Machine-learning estimates, not calculations

When Fe on the Al sublattice with a single P atom replacing O as its nearest neighbour in alpha-Al2O3 [R-3c] is calculated with estimated HSE06 (remark: shallow levels aren't counted), the +5/+4 level below the conduction band minimum is 7.87 eV. We ran ML-HSE06 on a complex of an indium atom occupying a germanium site and lithium at a germanium site in alpha-quartz GeO2 and found that its binding energy (attraction positive) for In_Ge(0) + Li_Ge(+1) → In_Ge–Li_Ge(+1) is 1.91 eV. When N at a site normally held by O and the Nb-on-Ga substitution on neighbouring sites in monoclinic Ga2O3 is calculated with ML-HSE06 (remark: shallow levels aren't counted), the transition level above valence band (+1/0) is 3.57 eV. We ran ML-predicted HSE06 on interstitial O next to a single N interstitial in germanium and found that its charge-conserving binding energy for N_i(0) + O_i(0) → N_i–O_i(0) is 1.01 eV. We ran ML-estimated r2SCAN on the Au interstitial in the +3 charge state in LaAlO3 (rhombohedral) and found that its activation energy for migration is 2.16 eV. When P migration by the interstitial mechanism in ZnSe [F-43m] (zinc-blende, charge +3) is calculated with estimated HSE06, the hopping barrier for long-range diffusion is 1.28 eV. When Mg at a site normally held by Zr and N at an interstitial site side by side in m-ZrO2 is calculated with ML-predicted HSE06, the binding energy with pair and constituents neutral is 3.7 eV. When Lu substituting for Zr and one As atom in place of a host O atom side by side in HfZrO4 [Pc] (an ordered alloy) is calculated with surrogate HSE06, the fixed-charge binding energy for As_O(+7) + Lu_Zr(-1) → As_O–Lu_Zr(+6) is 1.47 eV. When a complex of Sn in place of one Zn atom and a Zn_i interstitial in B4 ZnO is calculated with ML-estimated HSE06, the binding energy (positive if they attract) (Sn_Zn(+2) + Zn_i(+2) → Sn_Zn–Zn_i(+4)) is -1.9 eV. When a Fe_i interstitial beside Ge substituting for In in bixbyite In2O3 [Ia-3] is calculated with surrogate HSE06, the pair binding energy (Ge_In(+1) + Fe_i(+1) → Ge_In–Fe_i(+2)) is -0.13 eV. When a Mo atom occupying a Si site paired with interstitial Cl in 4H-SiC is calculated with ML-HSE06 (remark: shallow levels aren't counted), the transition level above valence band (0/-1) is 2.6 eV. When the Ba_Ga-Ga_Zn pair in InGaZnO4 [P2/m] (an ordered alloy) is calculated with ML-estimated HSE06, the binding energy, neutral complex from neutral partners is 2.33 eV. When aluminum in place of one scandium atom next to the oxygen vacancy in C-type Sc2O3 is calculated with estimated HSE06, the pair binding energy at total charge 0 is 0.1 eV. When a nearest-neighbor pair of a Ti atom occupying a W site and substitutional Si on the W sublattice in 2H-WS2 [P63/mmc] is calculated with surrogate HSE06, the charge-neutral pair binding energy is 0.13 eV. When the Ag-on-Ga substitution and Si at a site normally held by Ga on neighbouring sites in zinc-blende GaP is calculated with ML-HSE06, the binding energy (Fermi level at mid-gap) is 0.75 eV. We ran ML-predicted HSE06 on the first-neighbour pair formed by a single W atom replacing Hf and Lu substituting for Hf in polar orthorhombic HfO2 [Pca21] (remark: shallow levels aren't counted) and found that its transition level above valence band (0/-1) is 3.67 eV.